Machine-learning estimates for materials that may not exist (not first-principles results)

We ran ML-r²SCAN+rVV10 on Pd₁₂InTe₂₀Cl₃ (space group Cmmm) and found that its predicted energy gap is 0.00 eV.
We ran ML-r2SCAN on Cs₂YRu₂RhO₈ (space group Cmcm) and found that its predicted energy gap is 0.46 eV.